These calculated values have been blurred a little, so none is exact

formula  symmetry  case  method  remark  result
3C-SiC  F-43m  B on C's site next to P on Si's site  approximate HSE06  -  binding energy (positive if they attract) (Fermi level at the conduction band's bottom) 1.07 eV
HfZrO4  Pc  La on Hf's site next to a vacancy of O, an ordered alloy  approximate HSE06  -  binding energy (positive if they attract) (La_Hf(-1) + v_O(+2) → La_Hf–v_O(+1)) 0.96 eV
monoclinic HfO2  P21/c  La on Hf's site next to Sr on Hf's site  approximate HSE06  the host may rearrange around La_Hf–Sr_Hf(0); the host may rearrange around Sr_Hf(0)  binding energy (positive if they attract) (La_Hf(0) + Sr_Hf(0) → La_Hf–Sr_Hf(0)) 0.78 eV
c-boron nitride  -  magnesium-hydrogen pair (Mg$_\text{B}$–H$_\text{i}$)  approximate HSE06  -  binding energy (positive if they attract) (Mg_B(-1) + H_i(-1) → Mg_B–H_i(-2)) 0.22 eV
hexagonal gallium nitride  -  arsenic-beryllium pair (AsN–BeGa)  approximate HSE06  As_N–Be_Ga can rearrange into a lower defect  binding energy (positive if they attract) (As_N(+1) + Be_Ga(0) → As_N–Be_Ga(+1)) 1.55 eV
diamond cubic silicon  Fd-3m  hydrogen-nitrogen pair (H$_\text{i}$–N$_\text{i}$)  approximate HSE06  -  binding energy (positive if they attract) (H_i(+1) + N_i(-1) → H_i–N_i(0)) 3.54 eV
zincite (zinc oxide)  -  nitrogen-lithium pair (N$_\text{O}$–Li$_\text{i}$)  approximate HSE06  N_O–Li_i(+4) may not be converged; the host may rearrange around N_O(+3)  binding energy (positive if they attract) (N_O(+3) + Li_i(+1) → N_O–Li_i(+4)) -0.98 eV
theta-alumina  -  hafnium-magnesium pair (HfAl–MgAl)  approximate HSE06  -  binding energy (positive if they attract) (Hf_Al(0) + Mg_Al(-1) → Hf_Al–Mg_Al(-1)) -0.02 eV
β-gallium oxide  C2/m  lithium-zirconium pair (LiGa–ZrGa)  approximate HSE06  -  binding energy (positive if they attract) (Li_Ga(0) + Zr_Ga(+1) → Li_Ga–Zr_Ga(+1)) -0.19 eV
wurtzite aluminum nitride  -  boron-magnesium pair (BAl–MgAl)  approximate HSE06  -  binding energy (positive if they attract) (between neutral defects) 0.97 eV
monoclinic zirconia  P2$_{1}$/c  germanium-niobium pair (GeZr–NbZr)  approximate HSE06  -  binding energy (positive if they attract) (Ge_Zr(-2) + Nb_Zr(-1) → Ge_Zr–Nb_Zr(-3)) -0.2 eV
anatase titanium dioxide  I4$_{1}$/amd  magnesium-magnesium pair (MgTi–MgTi)  approximate HSE06  the host may rearrange around Mg_Ti–Mg_Ti(0)  binding energy (positive if they attract) (between neutral defects) 1.15 eV
quartz (silica)  P3$_{2}$21  boron-boron pair (BSi–BSi)  approximate HSE06  -  binding energy (positive if they attract) (B_Si(-1) + B_Si(-1) → B_Si–B_Si(-2)) -1.32 eV
hafnon (hafnium silicate)  -  vacancy-hydrogen pair (V$_\text{O}$–H$_\text{i}$)  approximate HSE06  -  binding energy (positive if they attract) (v_O(-2) + H_i(-1) → v_O–H_i(-3)) 0.01 eV
alpha-germanium  -  arsenic-vacancy pair (AsGe–VGe)  approximate HSE06  -  binding energy (positive if they attract) (As_Ge(+1) + v_Ge(-2) → As_Ge–v_Ge(-1)) 1.54 eV